# A fitted model's guesses for materials that may not exist (not simulated directly)

Within ML-r2SCAN with HSE06 band edges, a RhGa/6H-SiC (000-1) Schottky junction (remark: this method failed a lab check) is found to have an electron injection barrier of 1.3 eV.

Na on AlGaN2(10-10) was studied in ML-r2SCAN with HSE06 band edges (remark: this method failed a lab check), where its electron injection barrier equals 1.8 eV.

Ca5Sb3 on AlAs(110) was studied in ML-r2SCAN with HSE06 band edges (remark: this method failed a lab check), where its electron injection barrier equals 0.8 eV.

Within ML-r2SCAN with HSE06 band edges, MgRh on SiGe(001) (remark: this method failed a lab check) is found to have an electron injection barrier of 0.7 eV.

Within ML-r2SCAN with HSE06 band edges, an Y₂C/In₂AsP (001) Schottky junction (remark: this method failed a lab check) is found to have an electron injection barrier of -0.4 eV.

a TiAl/3C-SiC (110) Schottky junction was studied in ML-r2SCAN with HSE06 band edges (remark: this method failed a lab check), where its electron injection barrier equals 0.4 eV.

Within ML-r2SCAN with HSE06 band edges, a Ru₂Si/AlN (000-1) Schottky junction (remark: this method failed a lab check) is found to have an electron injection barrier of 2.5 eV.

a ZrNi₂Si₂/diamond (100) Schottky junction was studied in ML-r2SCAN with HSE06 band edges (remark: this method failed a lab check), where its electron injection barrier equals 4.3 eV.

Within ML-r2SCAN with HSE06 band edges, a Sc₅Sn₃/AlGaN₂ (000-1) Schottky junction (remark: this method failed a lab check) is found to have an electron injection barrier of 1.5 eV.

Within ML-r2SCAN with HSE06 band edges, a Pt₅Ga₃/Si (111) Schottky junction (remark: this method failed a lab check) is found to have an electron injection barrier of 0.7 eV.

a SrVO₃/Si (110) Schottky junction, with Al segregation was studied in ML-r2SCAN with HSE06 band edges (remark: this method failed a lab check), where its electron injection barrier equals 0.5 eV.

a VSn₂/4H-SiC (0001) Schottky junction was studied in ML-r2SCAN with HSE06 band edges (remark: this method failed a lab check), where its electron injection barrier equals 1.0 eV.

a ZrCu₅/ZnTe (110) Schottky junction was studied in ML-r2SCAN with HSE06 band edges (remark: this method failed a lab check), where its electron injection barrier equals 1.0 eV.

Within ML-r2SCAN with HSE06 band edges, a TaNi₃/F-terminated diamond (111) Schottky junction (remark: this method failed a lab check) is found to have an electron injection barrier of 0.8 eV.

a LaC₂/Si (110) Schottky junction was studied in ML-r2SCAN with HSE06 band edges (remark: this method failed a lab check), where its electron injection barrier equals 0.4 eV.

Mn3GaC on Si(001) was studied in ML-r2SCAN with HSE06 band edges (remark: this method failed a lab check), where its electron injection barrier equals 0.4 eV.

Within ML-r2SCAN with HSE06 band edges, a Zr/Ge (100) Schottky junction (remark: this method failed a lab check) is found to have an electron injection barrier of 0.4 eV.

a NbH₂/Ge (110) Schottky junction was studied in ML-r2SCAN with HSE06 band edges (remark: this method failed a lab check), where its electron injection barrier equals 0.5 eV.

Within ML-r2SCAN with HSE06 band edges, a Pd₃Pb/diamond (110) Schottky junction (remark: this method failed a lab check) is found to have an electron injection barrier of 3.9 eV.

a CaAg/c-BN (110) Schottky junction was studied in ML-r2SCAN with HSE06 band edges (remark: this method failed a lab check), where its electron injection barrier equals 1.8 eV.

Within ML-r2SCAN with HSE06 band edges, a PtAl₂/ZnTe (001) Schottky junction (remark: this method failed a lab check) is found to have an electron injection barrier of 1.2 eV.

Hf2Ga3 on 6H-SiC(000-1) was studied in ML-r2SCAN with HSE06 band edges (remark: this method failed a lab check), where its electron injection barrier equals 1.1 eV.

a ZrPt₃/In₂AsP (001) Schottky junction was studied in ML-r2SCAN with HSE06 band edges (remark: this method failed a lab check), where its electron injection barrier equals 0.0 eV.

Within ML-r2SCAN with HSE06 band edges, an OsO₂/GaN (10-10) Schottky junction (remark: this method failed a lab check) is found to have an electron injection barrier of 1.3 eV.

Within ML-r2SCAN with HSE06 band edges, HfGa3 on InGaP2(001) (remark: this method failed a lab check) is found to have an electron injection barrier of 0.8 eV.

Cu2Sb on BeTe(001) was studied in ML-r2SCAN with HSE06 band edges (remark: this method failed a lab check), where its electron injection barrier equals 1.9 eV.

Within ML-r2SCAN with HSE06 band edges, a ZrZn₂/N-terminated diamond (100) Schottky junction (remark: this method failed a lab check) is found to have an electron injection barrier of 3.4 eV.

Within ML-r2SCAN with HSE06 band edges, an ErPt₂/GaN (10-10) Schottky junction (remark: this method failed a lab check; 4f levels left out) is found to have an electron injection barrier of 1.3 eV.

an IrSn₂/Si (111) Schottky junction, with C segregation was studied in ML-r2SCAN with HSE06 band edges (remark: this method failed a lab check), where its electron injection barrier equals 0.7 eV.

Within ML-r2SCAN with HSE06 band edges, V3Si on 6H-SiC(0001) (remark: this method failed a lab check) is found to have an electron injection barrier of 0.7 eV.

Zr3Cu4Si2 on InGaAs2(001) was studied in ML-r2SCAN with HSE06 band edges (remark: this method failed a lab check), where its electron injection barrier equals -0.1 eV.

Within ML-r2SCAN with HSE06 band edges, a Ti₅Ge₃/Si (110) Schottky junction, with Ba segregation (remark: this method failed a lab check) is found to have an electron injection barrier of 0.2 eV.